Estimates, from a fitted model

Columns: ML-estimated volume per atom V₀ [Å³/atom]; ML-estimated modulus of rigidity [GPa]; ML-estimated Debye temperature [K]
Ga2Te2H2SeO11 12.14, 29, 333
Tb2.4Y0.6GaN0.94O0.055 21.2, 65, 329
Ti2TeWO8 12.83, 50, 400
Er0.2Sr0.8 intermetallic 50.1, 6.9, 137
strontium rhodium sulfide SrRhS3 19.84, 34, 293
Ag8SeOF8 15.13, 11, 165
CaBa2SeO6 13.98, 71, 449
TiErIn4 22.4, 39, 246
YAlFe2 16.60, 52, 383
HfH4CPO4 10.87, 19, 329
Mn3As2H26C6Te6N8 13.81, 8.0, 215
Sr1.2Ca0.8MnSi2ClO7 13.75, 44, 458
TeAsH3NOF9 12.62, 7.7, 210
terbium vanadium germanide TbV6Ge6 15.31, 100, 508
Er7Ge2I12N 34.9, 13, 144
La3C2Bi6Cl3O16 15.95, 32, 268
orthorhombic F3Na2O4SbSe [Cmce] 14.12, 20, 297
MgCdGeSe4 26.0, 17, 213
cubic barium strontium oxide Ba0.87Sr0.13O [Fm-3m] 20.6, 37, 291
gold iodide Au5I9 34.2, 7.6, 106
NaNdSi0.95Ge0.05O4 12.79, 51, 473
strontium sodium zirconium fluoride SrNaZrF7 14.11, 25, 344
holmium iron silicide Ho5Fe4Si14 15.92, 78, 454
MnRb2I4 [Pnma] 44.2, 5.5, 110